Estimated by a model fitted to DFT

Formula  Method  Remark  Work per unit area to separate the interface into two free surfaces [J/m^2]
orthorhombic NiSi(001) on top of tetragonal FePd(101)  ML-predicted r2SCAN+rVV10  -  3.32
hexagonal Ta2AlC(0001) on top of orthorhombic Cu2GeTe3(101)  ML-predicted r2SCAN+rVV10  -  3.06
P6/mmm ScB2(10-11) on I41/amd HfSiO4(101)  ML-predicted r2SCAN+rVV10  this method failed a lab check: work of separation  1.7
cubic Laves phase HfMo2(110) on top of α-Cr2O3(01-12)  ML-predicted r2SCAN+rVV10  this method failed a lab check: work of separation  3.34